Estimates from a network trained on simulations for possibly hypothetical materials (not simulated directly).

We ran ML-r²SCAN+rVV10 on Th2HfO6 (space group C2) and found that its bulk elastic modulus is 186 GPa.
We ran ML-r2SCAN on Zr8Te2S (space group C2/m) and found that its bulk elastic modulus is 104 GPa.
When W4Ni2Rh3Ir7 (space group P-4m2) is calculated with ML-r2SCAN, the bulk elastic modulus is 336 GPa.
When TaCuGa (space group Cmcm) is calculated with ML-PBEsol, the bulk elastic modulus is 187 GPa.
We ran ML-r²SCAN+rVV10 on KNaBr2 (space group P3m1) and found that its bulk elastic modulus is 17.0 GPa.
When MgPb2O2Cl2 (space group C2/m) is calculated with ML-r²SCAN+rVV10, the bulk elastic modulus is 37.0 GPa.
When Cs2SrP2O6 (space group R-3m) is calculated with ML-r2SCAN, the bulk elastic modulus is 59 GPa.
When H9BrN11ClO6 (space group P-1) is calculated with ML-r²SCAN+rVV10, the bulk elastic modulus is 18.1 GPa.